Values estimated by a neural network (not simulated directly):

With ML-r²SCAN, we obtain for Ga₃NiAgW₉Au₄ (space group P4/mmm) a second-order elastic constant C12 of 141 GPa.

With ML-r²SCAN+U, we obtain for molybdenum iron oxide (Mo₂Fe₂O₇) (space group Fd3̄m) a second-order elastic constant C12 of 146 GPa.

With ML-r²SCAN, we obtain for CuW2Se4 (space group F-43m) a second-order elastic constant C12 of 68 GPa.

Calculations on ZnGa₂SiAs₄ (space group I4̄2m) with ML-r²SCAN yield a second-order elastic constant C12 of 53 GPa.